Machine-learning estimates, not calculations

Fm-3m Pb(100) on Pm-3m LaPd3(111) by ML-predicted r2SCAN+rVV10 -> work of separation 1.9 J/m²
hexagonal Al5C3N(0001) deposited on rhombohedral Ca2AsI(0001) by ML-predicted r2SCAN+rVV10 -> work of separation 0.22 J/m²
rhombohedral Ti5Al2C3(0001) deposited on orthorhombic KAuO2(001) by ML-predicted r2SCAN+rVV10 (remark: this method failed a lab check: work of separation) -> work of separation 0.32 J/m²
C40 TaGe2(10-11) deposited on rhombohedral RbHoSe2(0001) by ML-predicted r2SCAN+rVV10 (remark: this method failed a lab check: work of separation) -> work of separation 0.36 J/m²
Fd-3m ScNi2(100) on I-4 Cu2ZnSnS4(100) by ML-predicted r2SCAN+rVV10 (remark: this method failed a lab check: work of separation) -> work of separation 3.28 J/m²
orthorhombic Cu3Sn(100) deposited on cubic ScPd3(111) by ML-predicted r2SCAN+rVV10 -> work of separation 3.29 J/m²
cubic TbHg(111) deposited on γ′-Cu3Al(100) by ML-predicted r2SCAN+rVV10 -> work of separation 2.35 J/m²
F-43m ZnSe(100) on F-43m NbFeSb(100) by ML-predicted r2SCAN+rVV10 -> work of separation 1.75 J/m²
Fm-3m TiN(100) on Pnma AlO2H(100) by ML-predicted r2SCAN+rVV10 (remark: this method failed a lab check: work of separation) -> work of separation 0.47 J/m²
film of Na(110) on WO2(100) (tugarinovite type) by ML-predicted r2SCAN+rVV10 (remark: this method has passed no lab check, and failed one on pairs that react) -> work of separation 1.06 J/m²
trigonal MgO2H2(0001) deposited on rhombohedral MgB9N(0001) by ML-predicted r2SCAN+rVV10 -> work of separation 0.6 J/m²
orthorhombic CaAg(111) deposited on tetragonal Ta2Si(101) by ML-predicted r2SCAN+rVV10 -> work of separation 2.11 J/m²
tetragonal WSi2(101) deposited on wurtz-stannite Cu2CdSiSe4(110) by ML-predicted r2SCAN+rVV10 (remark: this method failed a lab check: work of separation) -> work of separation 0.95 J/m²
trigonal Zr5Te6(10-10) deposited on rhombohedral KYS2(0001) by ML-predicted r2SCAN+rVV10 (remark: this method failed a lab check: work of separation) -> work of separation 0.25 J/m²
cubic LaPb3(110) deposited on tetragonal LaOF(101) by ML-predicted r2SCAN+rVV10 (remark: this method failed a lab check: work of separation) -> work of separation 0.9 J/m²
P-3m1 AgScSe2(10-14) on I4/mmm BaO2(001) by ML-predicted r2SCAN+rVV10 -> work of separation 0.6 J/m²
tetragonal Ti5Si4(001) deposited on bcc V(110) by ML-predicted r2SCAN+rVV10 -> work of separation 3.97 J/m²
Ibam Ti6Ge5(110) on I41md NbAs(001) by ML-predicted r2SCAN+rVV10 -> work of separation 3.8 J/m²
R-3m SrNiF6(11-20) on P-3m1 MgO2H2(0001) by ML-predicted r2SCAN+rVV10 -> work of separation 0.73 J/m²
cubic ScSe(100) deposited on tetragonal SnO2(100) by ML-predicted r2SCAN+rVV10 (remark: this method failed a lab check: work of separation) -> work of separation 2.46 J/m²
P63/mmc SrAgP(10-10) on I4/mmm Sr2ZnN2(001) by ML-predicted r2SCAN+rVV10 -> work of separation 0.75 J/m²
CaCu5-type ThIr5(10-10) deposited on hcp Lu(10-10) by ML-predicted r2SCAN+rVV10 -> work of separation 5.51 J/m²
bcc Li(110) deposited on hexagonal Hf5Ge3(10-10) by ML-predicted r2SCAN+rVV10 -> work of separation 2.05 J/m²
Fm-3m Pd(100) on Pnma IrGe(001) by ML-predicted r2SCAN+rVV10 -> work of separation 3.58 J/m²